| formula | symmetry | case | theory | remark | result |
|---|---|---|---|---|---|
| La8CeAg2P2Ru3 | C2/m | - | ML-DFT-r2SCAN | - | solar absorptivity of the opaque material 46 % |
| interface of aluminum phosphide with AlP0.5625As0.4375 on a (001) In0.4375Al0.5625P substrate | - | - | ML-HSE06+SOC | - | estimated Eg(AlAs0.4375P0.5625) 1.9 eV |
| Ra4RhSbO8 | #65 | - | ML-DFT-r2SCAN | - | Poisson's ratio ν 0.30 |
| Zn3Pt | Pm-3m | - | ML-DFT-r2SCAN | - | DFT+SOC formation energy -0.4 eV per atom |
| Hf2TiN3 | Immm | - | ML-DFT-r2SCAN | - | DOS(EF) 0.34 per eV per atom |
| MgSnN2 | R-3m | - | ML-r2SCAN+SOC | - | valence-band spin-splitting constant 0.000 eV Å |
| Ba2Cu2HfS5 | #12 | absolute temperature 300 K | ML-DFT-r2SCAN | - | median mean free path of heat-carrying phonons 19 nm |
| zinc telluride (ZnTe) | #204 | hydrogen interstitial defect (H(i)), growth conditions most conducive to defect formation | ML-r2SCAN+rVV10 with HSE06 band edges | further charges may be stable | formation energy at the VBM for charge state +1 1.3 eV |
| ScSb3Te6 | P4mm | - | ML-r2SCAN+rVV10 | - | average sound velocity 1.9 km s⁻¹ |
| Zr2CoIr | Amm2 | - | ML-DFT-r2SCAN | probably metallic, and in good metals electrons carry most of the heat | κ_min 0.74 W/m-K |
| YMnTl | #28 | - | ML-DFT-r2SCAN | - | total DOS at the Fermi energy calculated with SOC 0.48 per eV per atom |
| Y8Rh3GeAu4 | #166 | - | ML-DFT-r2SCAN | - | absorption cross section per particle volume (C_abs/V) for a small sphere immersed in water, 700 to 1350 nm 6.9 μm²/μm³ |
| CsRbBr2F12 | P-4 | - | ML-r2SCAN+rVV10 shifted to the HSE06 gap | - | long-wavelength refractive-index anisotropy 0.015 |
| Sc2SeO4 | #12 | absolute temperature 300 K | ML-r2SCAN+U | - | lattice thermal conductivity at a grain size of 100 nm 5 W/m-K |
| Pt5TiAs2 | #62 | - | ML-DFT-r2SCAN | - | density of states at the Fermi energy 0.45 per eV per atom |
| Ge20H18I4N4O2 | #2 | - | ML-r2SCAN+rVV10 | - | binding energy per atom relative to free atoms (SOC included) 3.4 eV per atom |